Machine-learning estimates, not calculations

monoclinic indium gallium zinc oxide InGaZnO₄ (space group P2/m, #10), Sc–N defect pair (Sc_In–N_O), an ordered alloy by estimated HSE => binding energy Eb (isolated defects minus complex) for Fermi energy at the valence band edge 0.01 eV
orthorhombic hafnium oxide HfO₂ (space group Pca2₁, #29), Zr–W defect pair (Zr_Hf–W_Hf) by surrogate HSE (remark: shallow levels aren't counted) => transition level ε(2+/+) measured from the VBM 2.99 eV